Machine-learning estimates for real and hypothetical materials (not simulated directly).

According to ML-r2SCAN+rVV10, a-Al$_{0.83}$Ga$_{0.11}$P$_{0.06}$O$_{1.56}$ (remark: a learned potential made the glass) has a formation energy per atom of -3.03 eV/atom.
At the ML-HSE06 level, perovskite YRuO$_3$ shows an ion-clamped dielectric constant of 6.58.
According to ML-HSE06, Rb$_4$SnTe$_4$ in P$\bar{4}$3n has a predicted energy band gap of 2.29 eV.
According to ML-r²SCAN, the Ti$_3$Lu(210) surface in Pm$\bar{3}$n has a workfunction of 3.52 eV.
At the ML-r2SCAN+rVV10 level, Fm$\bar{3}$m BaTe(100) on C2/m MnPSe$_3$(001) (remark: this method failed a lab check) shows a work of separation per unit area of 0.27 J/m2.
According to ML-HSE06, BeTi$_8$O$_{16}$ in P$\bar{1}$ has a predicted energy band gap of 1.06 eV.
At the ML-r2SCAN+rVV10 with HSE06 band edges level, a Te vacancy defect in Hg$_2$Cd$_2$ZnTe$_5$ in I$\bar{4}$m2 (at the chemical potential limit most favorable to the defect) (remark: further charges may be stable) shows a defect formation energy at mid-gap of 1.29 eV.
According to ML-RPBE, the (33-1) surface of PdPt2B2 in Cc has a H adsorption energy (RPBE) of -0.35 eV.
According to ML-r²SCAN, Y$_4$Mg$_6$Sc$_3$Ti$_2$Rh$_5$ in Pm has a shear modulus G of 24.7 GPa.
At the ML-r²SCAN level, Ag4Au5 in I4/mmm shows a predicted energy band gap of 0.00 eV.
At the ML-r2SCAN+rVV10 with HSE06 band edges level, the Fd$\bar{3}$m LiZn(111)/Fd$\bar{3}$m La$_2$Hf$_2$O$_7$(110) interface (remark: this method failed a lab check) shows a barrier height Φ$_{Bn}$ of 1.56 eV.
At the ML-r²SCAN level, a dilute Al solute in Ni in Fm-3m shows a solution enthalpy referenced to the pure solute element of -1.50 eV.